Estimates, from a fitted model

Each compound, then its ML-estimated atomic volume Ω [Å³ per atom]
CoTiNiO4, 10.5
ZnZrMo3O12, 15.9
Sr0.1Eu0.9O, 17.2
Co2VSi8H7O6, 13.0
KAg3Se1.8Te0.2, 24
MgCuSb2, 23
Zn2SnGeN4, 12.4
GdP2H12ClO12, 10.3
LaH5C5S2NO10, 12.0
Mo0.3As0.7 [Im-3m, no. 229], 17.1
CoEu2CrO7 [Pbcm, no. 57], 12.7
RbEuSe2O8, 15.4
Rb2PdF4, 20
Eu7P4O25Cl3, 13.6
Er2W2C3, 14.2
CeP2O6F2, 14.4
MgNi3H6Cl2O6, 10.5
VK2O3F [P21/c, no. 14], 16.9
CsMn3O4 [Pnma], 15.2
Cd2Al, 20
RbWF6 (rubidium hexafluorotungstate(V)) [R-3, no. 148], 17.1
SmCeCd4 [C2/c], 25
Ag2Sn4P2H10NO7, 13.3
TcI3 (technetium(III) iodide), 35
Y3SbO3, 18.6
Cs3Sc2Br9, 35
Cr2GeS4 [C2/m], 17.8
Li1.9Rb0.1O2, 9.1
Gd7Rh3, 26
Sr2LuNbO6, 13.7
Ba13Si10H12Se34F10, 24
BiBr0.97Cl0.03, 34